Estimates for ideal, clean interfaces

Q: What does estimated r2SCAN+rVV10 give for P6₃/mmc Ta₃AlC₂(0001) grown on R32 Ni₃S₂(10-11)?
A: The interface separation energy is 3.5 J/m^2.

Task: estimate the estimated r2SCAN+rVV10 result for Pm-3m Ni3Ge(100) on R-3m NaHF2(01-12) (remark: this method failed a lab check: work of separation).
Answer: interface separation energy 0.6 J/m^2

Q: What does estimated r2SCAN+rVV10 give for P4₁32 Mo₃Al₂C(100) grown on P6₃/mmc InSe(0001) (remark: this method failed a lab check: work of separation)?
A: The interface separation energy is 0.9 J/m^2.

Task: estimate the estimated r2SCAN+rVV10 result for Pm-3n Mo3Si(111) on P42/nmc Nb4O5(201).
Answer: interface separation energy 3 J/m^2

Task: estimate the estimated r2SCAN+rVV10 result for Pm-3m ZrRu(110) grown on Cmcm CaTi₂O₄(010).
Answer: interface separation energy 2.9 J/m^2

Task: estimate the estimated r2SCAN+rVV10 result for P6₃/mmc Mg(10-11) grown on Fm-3m LaSe(100).
Answer: interface separation energy 0.8 J/m^2

Q: What does estimated r2SCAN+rVV10 give for Cmce Ga(111) grown on I4/mcm BaTe₂(100) (remark: this method failed a lab check: work of separation)?
A: The interface separation energy is 0.8 J/m^2.

Q: What does estimated r2SCAN+rVV10 give for R-3m PtCoO₂(0001) grown on P-3m1 SrMg₂N₂(0001) (remark: this method failed a lab check: work of separation)?
A: The interface separation energy is 3.1 J/m^2.